Predictions of a model fitted to DFT for materials that may not exist:

[ML-r2SCAN+rVV10] Sb-Se-Ge glass (40 at.% Se and 20 at.% Ge, balance Sb) (remark: a learned potential made the glass): formation energy per atom = -0.05 eV per atom
[ML-hybrid DFT (HSE06)] Ga0.07Si0.13Se0.8 glass (remark: a learned potential made the glass): estimated E_g excluding tail states = 2.22 eV